Estimated by a model fitted to DFT

formula, system, theory, binding energy with the Fermi level at the host's own trapped hole's level [eV]
monoclinic HfO2, 1NN complex of an interstitial Li atom with one As atom in place of a host O atom, ML-predicted HSE06, -0.97